The following values are all machine-learning estimates of the named functional's results, rather than calculations or measurements. Some random noise has been added.

Next is interstitial Sc in the first coordination shell of Ni on the In sublattice in In0.5Ga0.5As, with In and Ga in alternate (001) planes (the real alloy is mostly random), where ML-HSE06 puts the association energy (energy released on pairing, with all species neutral) at 1.48 eV.
Going by ML-HSE06, the pairwise binding energy for one Cl atom in an interstitial position paired with an interstitial Cu atom at nearest-neighbour distance in ZnS (F-43m) (remark: all defects neutral) should be about 3.0 eV.
For the pair binding energy (energy of the isolated neutral defects minus that of the neutral pair) of Si at a site normally held by Te immediately neighbouring the Mo monovacancy in monolayer MoTe2, ML-HSE06 yields 0.91 eV.
Question: For the nearest-neighbour configuration of an extra B atom between lattice sites and interstitial Cr in zinc-blende CdTe (remark: all defects neutral), what is the pair binding energy in ML-HSE06? Answer: 3.02 eV.
As for wurtzite AlN containing an interstitial Na atom and the Zn_Al substitutional defect as nearest neighbours, the complex binding energy (sum of the two neutral formation energies minus that of the neutral pair) with ML-HSE06 comes out at 5.2 eV.
